Approximate values from a learned model:

compound, space group, case, theory, remark, result
Na3SbO, Pnnm, -, ML-r²SCAN+rVV10, -, electron effective mass 0.38 mₑ
amorphous Ga7As22S71 (at.%), -, -, ML-r²SCAN+D3, a learned potential made the glass, formation energy -0.09 eV atom⁻¹
"junction between K0.5Ag0.5Nb0.5Sb0.5O3 and Sr0.5Ca0.5HfO3, coherently strained to (001)-oriented SrSnO3", -, -, an ML model of a dielectric-dependent hybrid + spin-orbit coupling, this method failed a lab check, Ev(K0.5Ag0.5Nb0.5Sb0.5O3) - Ev(Sr0.5Ca0.5HfO3) 0.45 eV
Ti4CN2, R-3m, -, ML-DFT (r2SCAN), -, free-carrier plasma frequency 3.12 eV
selenium, R-3, "substitutional N impurity (NSe), optimal growth conditions for forming the defect", ML-r²SCAN+rVV10 with HSE06 band edges, further charges may be stable, formation energy (EF = Eg/2) 3.26 eV
TbTiO3F, C2, F monovacancy (VF), ML-DD-RSH-CAM, further charges may be stable; 4f levels left out, E(0/-1) - E_VBM 5.86 eV
NaInTe2, Ibam, "Na diffusing interstitially, ion charge: 3, path: the easiest", ML-HSE06 on a learned potential's paths, -, Em 0.26 eV
Sc6MgIn, P4/mmm, -, ML-DFT (r2SCAN), -, free-carrier plasma frequency 2.33 eV